Estimates for ideal, clean interfaces

| crystal | functional | remark | work of separation [J m-2] |
|---|---|---|---|
| F-43m ZnS(110) on Fd-3m Lu2Sn2O7(110) | ML-r²SCAN+rVV10 | - | 0.9 |
| Fm$\bar{3}$m Au(110)/P4$_2$/mnm TaO$_2$(110) interface | ML-r²SCAN+rVV10 | - | 1.5 |
| P-6m2 ZrTe(11-20) on P-3m1 SnS2(0001) | ML-r²SCAN+rVV10 | this method failed a lab check: work of separation | 1.28 |
| I$\bar{4}$2d AgAlTe$_2$(101)/F$\bar{4}$3m Li$_2$AgSb(110) interface | ML-r²SCAN+rVV10 | - | 0.64 |
| V(110) on RuO2(100) (rutile structure) | ML-r²SCAN+rVV10 | this method has passed no lab check, and failed one on pairs that react | 5.92 |
| P4/mmm FePt(100)/P6$_3$/mmc MnAs(10$\bar{1}$0) interface | ML-r²SCAN+rVV10 | - | 3.08 |
| Pm$\bar{3}$m VIr$_3$(100)/I4$_1$md TaAs(001) interface | ML-r²SCAN+rVV10 | - | 5.84 |
| Fm$\bar{3}$m Ca(111)/P6$_3$/mmc Zr$_2$InN(0001) interface | ML-r²SCAN+rVV10 | - | 2.01 |
| Ta(110) on top of Re-terminated ReB$_2$(0001) | ML-r²SCAN+rVV10 | this method has passed no lab check, and failed one on pairs that react | 5.9 |
| P$\bar{3}$m1 CaCd$_2$As$_2$(10$\bar{1}$1)/P$\bar{3}$m1 SrMg$_2$As$_2$(10$\bar{1}$1) interface | ML-r²SCAN+rVV10 | - | 1.26 |
| Cu$_3$Au(111) on top of IrSi(011) | ML-r²SCAN+rVV10 | this method has passed no lab check, and failed one on pairs that react | 2.89 |
| Pnma TiB(101)/Pm$\bar{3}$m BaZrO$_3$(100) interface | ML-r²SCAN+rVV10 | this method failed a lab check: work of separation | 2.31 |
| P6/mmm TaB$_2$(10$\bar{1}$2)/Fm$\bar{3}$m HoS(100) interface | ML-r²SCAN+rVV10 | - | 2.16 |
| P2$_1$/m Pt$_6$Si$_5$(001)/Pnma SrY$_2$O$_4$(100) interface | ML-r²SCAN+rVV10 | this method failed a lab check: work of separation | 1.72 |
| P4/mbm Nb$_3$Si$_2$(110)/I4/mmm Gd$_2$BiO$_2$(101) interface | ML-r²SCAN+rVV10 | - | 2.31 |
| Fm$\bar{3}$m Cu(100)/F$\bar{4}$3m BeSe(111)A interface | ML-r²SCAN+rVV10 | this method failed a lab check: work of separation | 1.28 |
| Cmcm YGe3(010) on I41md NbAs(001) | ML-r²SCAN+rVV10 | - | 4.21 |
| P6$_3$/mmc NiAs(10$\bar{1}$1)/I$\bar{4}$2m V$_3$S(110) interface | ML-r²SCAN+rVV10 | - | 2.88 |
| F-43m BeTe(100) on P-42m AgIn5Se8(001) | ML-r²SCAN+rVV10 | - | 0.98 |
| Fm$\bar{3}$m LaS(100)/Cmcm VB(010) interface | ML-r²SCAN+rVV10 | - | 2.26 |
| Fm$\bar{3}$m Rh(111)/Pm$\bar{3}$m RuAl(111) interface | ML-r²SCAN+rVV10 | - | 4.66 |
| Fddd RuAl$_2$(101)/P6$_3$mc AlN(10$\bar{1}$0) interface | ML-r²SCAN+rVV10 | - | 2.19 |
| Im$\bar{3}$m Li(100)/Fm$\bar{3}$m LiBr(100) interface | ML-r²SCAN+rVV10 | this method failed a lab check: work of separation | 0.32 |
| P4$_1$2$_1$2 Ti$_5$Si$_4$(001)/Pm$\bar{3}$m KZnF$_3$(100) interface | ML-r²SCAN+rVV10 | this method failed a lab check: work of separation | 1.87 |
| I4$_1$md NbAs(103)/Immm K$_2$PtS$_2$(011) interface | ML-r²SCAN+rVV10 | this method failed a lab check: work of separation | 0.46 |
| Cmcm YGe$_3$(010)/P$\bar{6}$m2 WC(10$\bar{1}$0) interface | ML-r²SCAN+rVV10 | - | 3.45 |
| C2/c Pd$_5$B$_2$(201)/Fm$\bar{3}$m NbC(100) interface | ML-r²SCAN+rVV10 | - | 2.23 |
| P42/mnm MoO2(100) on Pca21 HfO2(210) | ML-r²SCAN+rVV10 | this method failed a lab check: work of separation | 2.13 |
| R$\bar{3}$m CuInO$_2$(01$\bar{1}$2)/Cmcm CsCuO(110) interface | ML-r²SCAN+rVV10 | - | 0.5 |
| P6/mmm FeSn(0001)/Fm$\bar{3}$m LuS(100) interface | ML-r²SCAN+rVV10 | - | 1.85 |
| I4/mmm In(101)/I$\bar{4}$2d AgAlS$_2$(103) interface | ML-r²SCAN+rVV10 | this method failed a lab check: work of separation | 0.7 |
| K(110) on top of LiGaO$_2$(010) | ML-r²SCAN+rVV10 | this method failed a lab check: a work of adhesion's change between two substrates | 0.72 |